According to ML-r2SCAN, RhCuCoFeIn10 (space group P3m1, trigonal) has a colour parameter L* of 83.9.
According to ML-HSE06, O on N's site in BaZnTi2N4 (space group Ama2) (remark: further charges may be stable) has a (0/-1) acceptor level below the conduction band of 0.02 eV.
According to ML-r2SCAN, Cd7V8YH7O25 (space group Pmm2, orthorhombic) has a κL,min of 1.18 W m⁻¹ K⁻¹.
At the ML-r2SCAN level, AgGd2N2 (space group I4/mmm, tetragonal) shows a crystallographic density Dx of 9.03 g/cc.
At the ML-r2SCAN level, In10Ir14Au5 (space group Fd-3m) shows a modulus of the electron spin polarization P(EF) of 3.0 %.
According to ML-r2SCAN, Rh10RuCuSc12 (space group Pm, monoclinic) has a density of states at the Fermi energy of 0.335 per eV per atom.
According to ML-r2SCAN, InNi8Mg3 (space group R3m, rhombohedral) has a spectral extent of optical hyperbolicity of 0.000 eV.
At the ML-r²SCAN+rVV10 level, Fm-3m BaF2(110) on R-3m KErS2(0001) shows a smallest cross-interface atomic separation of 2.63 Å.
At the ML-r²SCAN shifted to the HSE06 gap + SOC level, ZnCu3O4 (space group P42/mmc, tetragonal) shows a refractive index perpendicular to the c axis at 589 nm of 2.74.
At the ML-r²SCAN+rVV10 level, C2H8Cl3MnB (space group P21/c, monoclinic) shows a κL,min of 0.829 W m⁻¹ K⁻¹.
According to ML-r2SCAN, SnGa6Se5 (space group P-6m2, hexagonal) has a 33 component of the elastic stiffness tensor in Voigt notation of 36 GPa.
At the ML-r2SCAN level, La8B2C (space group C2/m, monoclinic) shows a density of states at the Fermi energy of 0.80 per eV per atom.
According to ML-r²SCAN+rVV10, C13H7F4N (space group P21, monoclinic) has a maximum phonon wavenumber of 3144 cm-1.
According to ML-r2SCAN, ScAgAu2Ga2 (space group P-3m1) has a reflectivity at the dip of 47.1 %.
According to ML-r²SCAN+U, the (110) surface of BaMo(AsO4)2 (space group P-1) (from the bulk band edges) has an electron affinity χ of 4.74 eV.
According to ML-r²SCAN shifted to the HSE06 gap, Sr3La3B5Se15 (space group P63mc, hexagonal) has an ideal solar conversion efficiency of a 0.5 micron thick PV cell without phonon-assisted absorption of 4.6 %.